ML estimates for known or invented materials.

We ran ML-r2SCAN on a (010)-oriented surface of C18H18N4O4 (P-1) (from the bulk band edges) and found that its ionization potential is 5.4 eV.
We ran ML-r2SCAN+rVV10 on the (010) surface of C9H10N4O3 (P-1) (from the bulk band edges) and found that its ionization potential is 5.6 eV.
When a (110)-oriented surface of FeAsO4 (Pnma) (from the bulk band edges) is calculated with ML-r2SCAN+U, the ionization potential is 8.6 eV.
When a (101)-oriented surface of BiScO3 (Pnma) (from the bulk band edges) is calculated with ML-HSE06, the ionization potential is 5.6 eV.
When a (100)-oriented surface of MoO(OH) (P21/m) (from the bulk band edges) is calculated with ML-r2SCAN, the ionization potential is 4.2 eV.
When a (100)-oriented surface of SrGa2P2 (P21/m) (from the bulk band edges) is calculated with ML-r2SCAN+rVV10, the ionization potential is 3.8 eV.
We ran ML-HSE06 on a (11-20)-oriented surface of Y2Mg3P4 (P-6m2) (from the bulk band edges) and found that its ionization potential is 4.3 eV.
We ran ML-HSE06 on a (31-1)-oriented surface of Na2MgMn2O6 (C2/m) (from the bulk band edges) and found that its ionization potential is 6.6 eV.
We ran ML-HSE06 on a (01-16)-oriented surface of Cs2CeCl6 (P-3m1) (from the bulk band edges) and found that its ionization potential is 8.2 eV.
We ran ML-HSE06 on a (021)-oriented surface of Ni2NbO5 (Pbca) (from the bulk band edges) and found that its ionization potential is 7.5 eV.
When a (10-12)-oriented surface of Li9La2As5 (P63mc) (from the bulk band edges) is calculated with ML-HSE06, the ionization potential is 3.6 eV.
When a (110)-oriented surface of Gd2Y5Al3O15 (Pn-3) (from the bulk band edges) is calculated with ML-HSE06, the ionization potential is 6.1 eV.
We ran ML-HSE06 on the (-113) surface of RaSr2(O2)3 (P-1) (from the bulk band edges) and found that its ionization potential is 5.0 eV.
We ran ML-HSE06 on a (10-10)-oriented surface of FrSnAs (P63mc) (from the bulk band edges) and found that its ionization potential is 2.6 eV.
When a (0001)-oriented surface of La6IrO12 (R-3) (from the bulk band edges) is calculated with ML-r2SCAN, the ionization potential is 5.4 eV.
We ran ML-r2SCAN+U on a (100)-oriented surface of nichromite (NiCr2O4) (from the bulk band edges) and found that its ionization potential is 5.3 eV.
We ran ML-r2SCAN on a (010)-oriented surface of K3V6BO18 (Pbcn) (from the bulk band edges) and found that its ionization potential is 7.1 eV.
We ran ML-r2SCAN+U on the (110) surface of C3H3MnNaO6 (P213) (from the bulk band edges) and found that its ionization potential is 5.9 eV.
We ran ML-r2SCAN+rVV10 on a (100)-oriented surface of CsHfReN4 (P21/c) (from the bulk band edges) and found that its ionization potential is 3.7 eV.
We ran ML-HSE06 on the (010) surface of CaMn2O4 (Cmcm) (from the bulk band edges) and found that its ionization potential is 5.9 eV.
We ran ML-HSE06 on a (102)-oriented surface of CeYO2Br2 (P4mm) (from the bulk band edges) and found that its ionization potential is 5.3 eV.
We ran ML-r2SCAN+rVV10 on the (10-11) surface of KTbS2 (R-3m) (from the bulk band edges) (remark: 4f levels left out) and found that its ionization potential is 4.7 eV.
When a (010)-oriented surface of LuVO4 (Cmcm) (from the bulk band edges) is calculated with ML-r2SCAN, the ionization potential is 8.7 eV.
When the (112) surface of RaSrMn2Cr4N12 (P-1) (from the bulk band edges) is calculated with ML-r2SCAN+U, the ionization potential is 5.0 eV.